NdAl2Si2 in P-3m1 / ML-DFT (r2SCAN) / formation energy per atom -0.44 eV atom⁻¹
PbHfO3/Ba0.5Pb0.5ZrO3 on BaHf0.25Ti0.75O3(001) / an ML model of a dielectric-dependent hybrid + SOC (remark: this method failed a lab check) / valence band offset (PbHfO3 relative to Ba0.5Pb0.5ZrO3) 0.14 eV
Al0.375Ga0.625As0.8125P0.1875/GaAs on In0.1875Ga0.8125P(001) / ML-HSE06 + SOC (remark: this method failed a lab check) / valence band offset (Al0.375Ga0.625As0.8125P0.1875 relative to GaAs) -0.33 eV
Al2GeO4F2 in C2, Al/Ge site exchange, charge: 0 / ML-DFT (r2SCAN) / total energy change on exchanging the positions of two nearby atoms 0.83 eV
InSn4Sb4 in R3m / ML-DFT (r2SCAN) / bulk elastic modulus 40.7 GPa
amorphous Al-Ba-Si-O (cation ratio Al:Ba:Si = 65:24:11) / ML-DFT (r2SCAN) (remark: a learned potential made the glass) / per-atom formation energy -3.16 eV atom⁻¹
In0.75Ga0.25As/Al0.375Ga0.625Sb on a (001) InAs substrate / ML-HSE06 + SOC (remark: this method failed a lab check) / valence band offset (In0.75Ga0.25As relative to Al0.375Ga0.625Sb) -0.38 eV
amorphous Al-Nb-Na-O (cation ratio Al:Nb:Na = 72:14:14) / ML-r²SCAN+rVV10 (remark: a learned potential made the glass) / dens. 3.34 g/cc
CaPdO3(100) in Pnma / ML-BEEF-vdW, on RPBE's structures / adsorption energy ΔE_O calculated with the BEEF-vdW functional 2.20 eV
Rb2SnAt3Br3(100) in I41/amd, from the bulk band edges / ML-hybrid DFT (HSE06) / ionisation energy 6.22 eV
Mg4TiCd in P63mc / ML-DFT (r2SCAN) / bulk elastic modulus 52 GPa
aluminium sulphide(102) in P21/c / ML-r²SCAN+rVV10 / surface energy 0.43 J m⁻²